Estimated by a model fitted to DFT

Ga$_{2}$O$_{3}$ [C2/m], Re–vacancy pair moving on the Ga sublattice, β-phase, -1 charge state by estimated DFT (r2SCAN) → migration barrier 3.09 eV
Si, migration of the Cr interstitial, neutral by surrogate DFT (r2SCAN) → migration barrier 0.98 eV
Ge, Mg–vacancy pair moving on the Ge sublattice, -2 charge state by ML-DFT (r2SCAN) → migration barrier 1.26 eV
N$_{2}$OSi$_{2}$ [Cmc2$_{1}$], migration of the He interstitial, orthorhombic, -2 charge state by surrogate DFT (r2SCAN) → migration barrier 0.97 eV
GaN, migration of the Sn interstitial, neutral by ML-hybrid DFT (HSE06) → migration barrier 1.45 eV
Al$_{5}$O$_{12}$Y$_{3}$ [Ia$\bar{3}$d], migration of the Ta interstitial, garnet, +5 charge state by ML-DFT (r2SCAN) → migration barrier 1.82 eV
F$_{3}$Y [Pnma], migration of the La interstitial, orthorhombic, +3 charge state by ML-predicted hybrid DFT (HSE06) → migration barrier 2.02 eV
Ag [Fm-3m], F migration by the interstitial mechanism, fcc by ML-predicted DFT (r2SCAN) → migration barrier 0.43 eV
Al$_{2}$O$_{3}$ [R$\bar{3}$c], migration of the Se interstitial, corundum, +2 charge state by ML-estimated hybrid DFT (HSE06) → migration barrier 2.45 eV
GaSb, migration of the Cd interstitial, +2 charge state by ML-hybrid DFT (HSE06) → migration barrier 0.57 eV
La2O3 [P-3m1], Se migration by the interstitial mechanism, hexagonal, charge 0 by ML-predicted DFT (r2SCAN) → migration barrier 0.83 eV
ZrO2 [P21/c], Se migration by the interstitial mechanism, monoclinic, charge 0 by ML-predicted DFT (r2SCAN) → migration barrier 1.97 eV
BeO [P6$_{3}$mc], migration of the N interstitial, wurtzite, +1 charge state by ML-hybrid DFT (HSE06) → migration barrier 2.3 eV
CSi [F$\bar{4}$3m], migration of the Co interstitial, 3C, neutral by ML-estimated DFT (r2SCAN) → migration barrier 1.77 eV
FOY [R$\bar{3}$m], migration of the La interstitial, rhombohedral, +3 charge state by ML-predicted DFT (r2SCAN) → migration barrier 2.39 eV
Au, Lu–vacancy pair moving on the Au sublattice by surrogate DFT (r2SCAN) → migration barrier 1.28 eV
NZr [Fm$\bar{3}$m], In–vacancy pair moving on the N sublattice, rock-salt by ML-DFT (r2SCAN) → migration barrier 3.98 eV
CoSi$_{2}$ [Fm$\bar{3}$m], C–vacancy pair moving on the Co sublattice, fluorite-type by surrogate DFT (r2SCAN) → migration barrier 2.78 eV
GeSi [F$\bar{4}$3m], migration of the Ba interstitial, ordered zinc-blende, +2 charge state by estimated hybrid DFT (HSE06) → migration barrier 1.53 eV
O$_{2}$Ti [P4$_{2}$/mnm], migration of the Cu interstitial, rutile, +3 charge state by ML-predicted hybrid DFT (HSE06) → migration barrier 0.55 eV
GeO$_{2}$ [P4$_{2}$/mnm], migration of the vanadium interstitial, rutile, +5 charge state by ML-predicted DFT (r2SCAN) → migration barrier 0.9 eV
ZnTe [F-43m], As migration by the interstitial mechanism, zinc-blende, charge +1 by ML-predicted hybrid DFT (HSE06) → migration barrier 0.59 eV
AsB [F$\bar{4}$3m], Ni–vacancy pair moving on the B sublattice, zinc-blende, neutral by estimated DFT (r2SCAN) → migration barrier 3.47 eV
Si3N4 [P63/m], Zn migration by the interstitial mechanism, β-phase, charge +2 by surrogate DFT (r2SCAN) → migration barrier 0.04 eV
In$_{2}$O$_{3}$ [Ia$\bar{3}$], migration of the Ti interstitial, bixbyite, +2 charge state by ML-estimated hybrid DFT (HSE06) → migration barrier 1.52 eV
GaP, migration of the S interstitial, +1 charge state by ML-DFT (r2SCAN) → migration barrier 1.18 eV
AlLaO$_{3}$ [R$\bar{3}$c], migration of the Ta interstitial, rhombohedral, +5 charge state by estimated hybrid DFT (HSE06) → migration barrier 3.55 eV
AlAs [F-43m], N migration by the vacancy mechanism, zinc-blende, on As's site, paired with a vacancy of As, charge -1 by surrogate hybrid DFT (HSE06) → migration barrier 2.62 eV
NiSi [Pnma], Pt–vacancy pair moving on the Si sublattice, orthorhombic by ML-estimated DFT (r2SCAN) → migration barrier 1.84 eV
BN [F$\bar{4}$3m], migration of the I interstitial, zinc-blende, +1 charge state by ML-predicted hybrid DFT (HSE06) → migration barrier 2.96 eV
CdTe, Sn–vacancy pair moving on the Cd sublattice, neutral by ML-estimated hybrid DFT (HSE06) → migration barrier 1.47 eV
TiSi2 [Fddd], Re migration by the vacancy mechanism, C54, on Ti's site, paired with a vacancy of Ti by ML-estimated DFT (r2SCAN) → migration barrier 4.87 eV